Machine-learning estimates, not calculations

film of Pnnm PtO2 (010) on Pbam Bi2Al4O9 (100) by ML-r2SCAN+rVV10 -> interfacial work of separation 0.6 J m⁻²
R-3m KHoS2(10-14) on R-3m Bi2Te3(0001) by ML-r2SCAN+rVV10 -> interfacial work of separation 0.31 J m⁻²
film of Pm-3m HoTl (110) on Fd-3m LaPt2 (110) by ML-r2SCAN+rVV10 -> interfacial work of separation 2.87 J m⁻²
Pmmn Ag3Sn(001) on I4/m Zr5Te4(110) by ML-r2SCAN+rVV10 -> interfacial work of separation 1.05 J m⁻²